Estimated by a model fitted to DFT

| compound | method | remark | ideal work of separation [J/m²] |
|---|---|---|---|
| Pm-3m TmMg(100) on Pnma SrHfO3(101) | surrogate r2SCAN+rVV10 | this method failed a lab check: work of separation | 2.16 |
| full-Heusler Co2MnGe (110)/tetragonal CuGaSe2 (101) | surrogate r2SCAN+rVV10 | this method failed a lab check: work of separation | 1.64 |
| film of Pb (001) on rock salt-structured CaO (001) | surrogate r2SCAN+rVV10 | this method failed a lab check: a work of adhesion's change between two substrates | 0.43 |
| monoclinic Pd5B2 (201)/B2 TbZn (110) | surrogate r2SCAN+rVV10 | - | 3.32 |
| film of Pb (001) on C40-structured NbSi2 (11−21) | surrogate r2SCAN+rVV10 | this method has passed no lab check, and failed one on pairs that react | 1.44 |
| tetragonal AcOBr (001)/kesterite-type Cu2ZnGeTe4 (001) | surrogate r2SCAN+rVV10 | - | 0.41 |
| trigonal HfTe2 (0001)/trigonal Ta2C (0001) | surrogate r2SCAN+rVV10 | - | 1.37 |
| orthorhombic KO (111)/cubic K2Se (111) | surrogate r2SCAN+rVV10 | - | 0.36 |
| hexagonal SrPd5 (11-21)/hexagonal Ti2AlC (0001) | surrogate r2SCAN+rVV10 | - | 4.31 |
| R-3m B13C2(01-12) on Pnma GdScO3(100) | surrogate r2SCAN+rVV10 | this method failed a lab check: work of separation | 2.82 |
| B32 LiGa (111)/cubic ScB12 (111) | surrogate r2SCAN+rVV10 | - | 2.63 |
| cubic LaPd3 (110)/tetragonal ZnSnAs2 (110) | surrogate r2SCAN+rVV10 | this method failed a lab check: work of separation | 2.23 |
| Im-3m Ta(110) on P63/mmc AuSn(0001) | surrogate r2SCAN+rVV10 | - | 3.49 |
| I4/mmm WSi2(001) on Fd-3m LiGa(111) | surrogate r2SCAN+rVV10 | - | 1.9 |
| orthorhombic ZrSi (010)/cubic SrPd2 (100) | surrogate r2SCAN+rVV10 | - | 2.98 |
| Pm-3m TiRu(110) on P63/mmc Ti2AlN(10-10) | surrogate r2SCAN+rVV10 | - | 2.77 |